Within ML-DFT (r2SCAN), C₁₆H₁₃BrO₂ in Cc (temp. 300 K) is found to have a thermal diffusivity of the lattice of 0.8 mm²/s.
Within ML-r²SCAN+rVV10, Br₅CdCs₃ in I4/mcm is found to have a m*_DOS,h of 5 mₑ.
Al₁₀LaNi₄Ti₂ in Cmmm was studied in ML-DFT (r2SCAN), where its visible transmittance T_vis at a film thickness of 10 nm equals 21 %.
Within ML-DFT (r2SCAN), AuRh₄Sc₅ in P4/mmm is found to have a position of the lowest plasmon resonance of 11 eV.
Hf₆Pd₂Rh₃Sn₂ in I4/mcm was studied in ML-DFT (r2SCAN), where its ε1 at 633 nm equals 4.
Ag₂BeO₄Si in I-4 was studied in ML-DFT (r2SCAN), where its E_coh with spin-orbit coupling equals 5.1 eV per atom.
Within ML-DFT (r2SCAN), Al₂₄Cu₃Fe₂₁Sc₄ in F-43m is found to have a degree of transport spin polarisation of 51 %.
CsYbI3 in Pnma was studied in ML-r²SCAN+rVV10 and r²SCAN, where its C11 equals 28 GPa.
Al₁₆AuBa₈Zn₇ in P3 was studied in ML-DFT (r2SCAN), where its ε″ (interband, 1 eV) equals 36.
Within ML-DFT (r2SCAN), CuLaN₂Sr in C2/m is found to have a volume of 18 Å3/atom.
KSrGaBi2Te6 in P-31m was studied in ML-DFT (r2SCAN), where its polaron effective mass mp* (holes) equals 1.0 mₑ.
YSi₂ (yttrium disilicide) in P-3m1 was studied in ML-DFT (r2SCAN), where its longitudinal elastic wave velocity (vl) equals 5.7 km s⁻¹.
AlGaNiRu in F-43m was studied in ML-DFT (r2SCAN), where its Fermi velocity vF (rms) equals 5.4 ×10⁵ m/s.
HfMgPt₂ in Fm-3m was studied in ML-DFT (r2SCAN), where its Fermi velocity vF (rms) equals 9 ×10⁵ m/s.
Within ML-DFT (r2SCAN), LaY3In4O12 in P21 is found to have a F_vib(50 K) of 57 meV atom⁻¹.
Rh₈Sc in I4/mmm was studied in ML-DFT (r2SCAN), where its solar absorptance of an opaque sample equals 23 %.
MgGa2S4 in I-4 was studied in ML-DFT (r2SCAN), where its universal anisotropy factor AU equals 1.4.
CdHg₂O₆Se in P-1 was studied in ML-DFT (r2SCAN), where its infrared intensity IIR of the strongest IR-active phonon equals 907 km/mol.
AcAl₉Co₂ in P6/mmm was studied in ML-DFT (r2SCAN), where its position of the lowest plasmon resonance equals 15 eV.
ordered Cs₀.₅K₀.₅Ge₂SbTe₇ in C2 was studied in ML-r²SCAN+rVV10, where its energy spacing of the two uppermost valence bands equals 0.08 eV.
Mn₂Ni₁₁Rh₁₀Zr in P2/c was studied in ML-DFT (r2SCAN), where its C33 equals 333 GPa.
Within ML-r²SCAN+rVV10, P42/mnm V8N(100) on P63/mmc Ru(10-11) is found to have a CPD of -0.1 eV.
Within ML-DFT (r2SCAN), Hg2SrB6O12 in R-3c is found to have a mh (∥ ab) of 2.7 mₑ.
dysprosium(10-10)/titanium dioxide (110) (P4₂/mnm) was studied in ML-r²SCAN+rVV10 with HSE06 band edges (remark: this method failed a lab check; 4f levels left out), where its Schottky barrier to the valence band equals 3.0 eV.